We used a machine-learned model to estimate what the named method would give for every value below; these are not calculations or measurements. Some random noise has been added.

The short answer is that the ML-HSE06 E$_{bind}$ (positive if bound) for neutral pair from neutral constituents for the B-Y pair (B$_{\mathrm{Ge}}$–Y$_{\mathrm{Ge}}$) in rutile germanium dioxide is 0.5 eV.
Turning to Sb on La's site next to interstitial Ag in rhombohedral LaAlO3 (R-3c), the ML-HSE06 binding energy (neutral pair from neutral constituents, positive means attraction) amounts to 2.51 eV.
For a system consisting of gold incorporated on the titanium sublattice complexed with tellurium incorporated on the oxygen sublattice in anatase TiO2, the ML-HSE06 association energy (positive means attraction) for neutral pair from neutral constituents is 2.2 eV.
With ML-HSE06, the binding energy Eb (neutral pair from neutral constituents, energy released on pairing) for interstitial Mo next to interstitial Zn in CuAu-I ordered InGaAs2 (P-4m2, an ordered alloy) is 0.82 eV.
Applied to Sb on O's site next to interstitial N in wurtzite BeO (P63mc), ML-HSE06 gives the association energy (isolated defects minus complex) for neutral pair from neutral constituents as 2.9 eV.
With ML-HSE06, the binding energy of the complex for neutral pair from neutral constituents (positive if bound) for Ga on Si's site next to vanadium on Si's site in 3C-SiC (F-43m) is 2.46 eV.
Q: What is the ML-HSE06 pair binding energy for the nearest-neighbour pair of a single Au atom replacing Mo and an adsorbed Al atom in MoSe2 monolayer (remark: all defects neutral)? A: 2.9 eV.
Checked the ML-HSE06 binding energy Eb for neutral pair from neutral constituents (isolated defects minus complex) for sodium at an interstitial site next to boron at the gallium position in beta-Ga₂O₃ and got 1.74 eV.
[ML-HSE06] The binding energy (positive if they attract) (between neutral defects) for substitutional Sb on the Si site complexed with substitutional Cd on the Si site in 4H-SiC (P6₃mc) is 2.6 eV.
We report the ML-HSE06 association energy for neutral defects (> 0 is attractive) for P_La-Fe_i in hexagonal lanthanum oxide as 2.4 eV.
Within the ML-HSE06 approximation, the binding energy (positive if they attract) (between neutral defects) for beryllium substituting for zinc adjacent to a silver interstitial (Be_Zn–Agᵢ) in zincblende ZnS (F4̄3m) takes the value about 0.6 eV.
The short answer is that the ML-HSE06 binding energy (drop in energy from two distant neutral defects to one neutral pair) for a defect pair in WSe2 monolayer with the Na adatom next to Br on the Se sublattice is 0.9 eV.
The ML-HSE06 number for the binding energy of the complex (positive means attraction) for neutral pair from neutral constituents of the Ta_i–Ta_Zn center in zinc blende ZnS (#216) is 2.50 eV.
The entry for Si replacing Zn next to Si replacing Se in cubic zinc monoselenide records the ML-HSE06 pairing energy for neutral defects (positive if bound) as 3.8 eV.
